At the ML-r²SCAN+rVV10 level, a film of Fe (110) on tetragonal zirconia-structured HfO₂ (101) (remark: this method failed a lab check) shows a work of separation (WoS) of 1.7 J/m².

According to ML-r²SCAN+rVV10, a film of In (101) on rutile-structured GeO₂ (110) (remark: this method failed a lab check) has a work of separation (WoS) of 1.0 J/m².

At the ML-r²SCAN+rVV10 level, Ga(010) on CaF2(111) (fluorite structure) (remark: this method failed a lab check) shows a work of separation (WoS) of 0.3 J/m².

According to ML-r²SCAN+rVV10, a film of Ni (111) on Sr-terminated SrVO₃ (001) (remark: this method failed a lab check) has a work of separation (WoS) of 1.2 J/m².

At the ML-r²SCAN+rVV10 level, TiN(001) on AlF3(01−12) (rhombohedral trifluoride structure) (remark: this method failed a lab check) shows a work of separation (WoS) of 0.6 J/m².

At the ML-r²SCAN+rVV10 level, a film of Sc (0001) on Ta-terminated tungsten carbide-structured TaN (0001) (remark: this method failed a lab check) shows a work of separation (WoS) of 4.1 J/m².

At the ML-r²SCAN+rVV10 level, Ni(001) on B-ended AlB2(0001) (aluminium diboride structure) (remark: this method failed a lab check) shows a work of separation (WoS) of 4.7 J/m².

At the ML-r²SCAN+rVV10 level, a film of Ru (0001) on Al-terminated Ti₂AlN (0001) (remark: this method failed a lab check) shows a work of separation (WoS) of 4.8 J/m².